| compound | symmetry | system | method | remark | result |
|---|---|---|---|---|---|
| orthorhombic Lu$_2$O$_3$(011) surface | Pnnm, orthorhombic | from the bulk band edges | ML-r²SCAN | - | electron affinity 1.7 eV |
| Al9Co2Cu6 | P1 | - | ML-r²SCAN | - | interband ε2 (0.75 eV) 39 |
| tetragonal AlCuSe$_4$Zn$_2$ | I-42m, tetragonal | nitrogen incorporated on the selenium sublattice (NSe), in the growth that favours it most | ML-r2SCAN with HSE06 band edges | further charges may be stable | formation energy with Fermi level at valence band top (charge 0) 3.2 eV |
| Ba3GeHf2O9 | P-3m1 | - | ML-r2SCAN shifted to the HSE06 gap | - | refractive index at long wavelengths 2.0 |
| triclinic C$_2$H$_{24}$Au$_2$P$_{22}$O$_8$ | P-1, triclinic | - | ML-r2SCAN+rVV10 shifted to the HSE06 gap | - | birefringence at long wavelengths 0.17 |
| hexagonal Co(10-11)/Zr$_3$Ge(100) interface | - | - | ML-r2SCAN+rVV10 | - | contact potential 1.3 eV |
| monoclinic CCuFe | C2/m, monoclinic | - | ML-r²SCAN | - | magnetisation 0.00 T |
| MgMn5O7F | R3m | - | ML-r2SCAN+U shifted to the HSE06 gap | - | onset of direct absorption at 1 per μm 2.5 eV |
| MoAuAl2 | P4/mmm | - | ML-r²SCAN | - | resistivity times mean free path along best axis 14 ×10⁻¹⁶ Ω m² |
| hexagonal Cl$_2$HgNO$_3$Rb | P6$_3$/mmc, hexagonal | - | ML-r²SCAN | - | hole density of states mass 21 m_e |
| MgZnGe2P4 | I-4 | - | ML-r²SCAN | - | Debye temperature 421 K |
| monoclinic MnNi$_3$O$_{16}$P$_4$ | Pm, monoclinic | - | ML-r2SCAN+U | - | states at Fermi level 0.08 per eV per atom |
| orthorhombic K$_2$NiSb$_2$ | Cmcm, orthorhombic | - | ML-r2SCAN+rVV10 | - | volume 30 Å³/atom |
| Mg2Cu7Al12 | P-6 | - | ML-r²SCAN | - | resistivity times mean free path 16 ×10⁻¹⁶ Ω m² |
| monoclinic BaCa$_4$S$_8$SbSc | P2$_1$, monoclinic | - | ML-r2SCAN+rVV10 and r2SCAN | - | hole Frohlich coupling 2.7 |
| W3Se2SBr3 | Cm | - | ML-r2SCAN+rVV10 shifted to the HSE06 gap | - | direct absorption at 589 nm 6 per μm |